Estimates, from a fitted model

ML-estimated band gap E_g [eV]
Ge0.03Si0.97O2 = 8.39
Cs2NaS4V = 2.20
GdRbS4Si = 3.79
Ta1.4Nb0.6NiO6 = 3.20
Zn4Ga2HgTe3Se5 = 1.65
BrNa4S4F3 = 2.79
Cu3NbS3.94Se0.06 = 2.57
Cu2ZnSn0.93Ge0.07S4 = 1.54
As2La8S15 = 2.39
Cs0.3K3.7Zr3Se15 = 1.84
Rb0.02K1.98ZnSi2Se6 = 2.89
Cu3S0.0238NO0.3722 = 1.60
trigonal Ba3MgP1.4As0.6O9 (space group P-3m1) = 5.72
Na0.97K0.03GaS2 = 3.54
KO9P3Zn = 6.98
Ba0.91S0.85Ga0.09As0.15 = 2.06
orthorhombic Ag2SeSiTe2 (space group Cmc21) = 1.18
Zn0.66Cd0.34S = 3.07
Si0.97Sn0.03O2 = 7.74
EuHO5Pr2 = 3.17
Fe4MnO11Zr2 = 1.55
CoN3Zn3 = 1.33
BN4SbSr2 = 2.53
EuS4Sc2 = 1.70